formula & symmetry & case & functional & result \\
\hline
Li2AlBS4 & Pc & - & ML-HSE & magnetization M 0.000 μB per atom \\
CaKMg2Sn2 & P-3m1 & - & ML-r²SCAN & binding energy per atom relative to free atoms (SOC included) 2.48 eV atom⁻¹ \\
LaNi5Si & P4/mmm & - & ML-r²SCAN & imaginary part of the dielectric constant due to interband transitions at 5 eV 8.17 \\
SrMn2S3 & P4_12_12 & - & ML-r²SCAN & vl 4.49 km/s \\
La2Nb5Al22Cu6Si4 & P31m & - & ML-r²SCAN & 633 nm reflectance 56.1 % \\
MgZrRuCu & P4mm & - & ML-r²SCAN & highest plasma frequency ωp in any direction 4.96 eV \\
Y2Pt2Cu3 & C2/m & - & ML-r²SCAN & √⟨v_F²⟩ 5.17 ×10⁵ m/s \\
AlGeS3 & P-31m & - & ML-r2SCAN+rVV10 and r2SCAN & infrared intensity sum 2133 km/mol \\
Tl3Sc2Br9 & P321 & - & ML-r2SCAN+rVV10 shifted to the HSE06 gap & threshold energy for direct absorption of 1 per micrometer 4.12 eV \\
NaInO3 & Pccn & - & ML-r²SCAN & VB1–VB2 splitting 0.002 eV \\
CH5FO4PSc & P2_12_12_1 & - & ML-HSE & bandgap calculated with spin–orbit coupling (SOC) 7.03 eV \\
Y10P3Pd4Pt2Rh4 & P-4m2 & - & ML-r²SCAN & maximum ρλ over the transport axes 56 ×10⁻¹⁶ Ω m² \\
yttrium gallium garnet (Y3Ga5O12) & - & Cu_i & ML-r2SCAN, against HSE06's band edges & depth of the defect's deepest level from the nearer band edge 1.90 eV \\
Se5Br2O18 & C2/c & - & ML-r²SCAN & Eg (r2SCAN, no SOC) 2.89 eV \\
Cd3S2Cl2 & I213 & - & ML-r2SCAN+rVV10 & magnetization M 0.000 μB per atom \\
Li2Te(111)/SrTiO3(110) interface, lattice match 3 & - & - & ML-r2SCAN+rVV10 & shortest interfacial contact distance 1.82 angstrom \\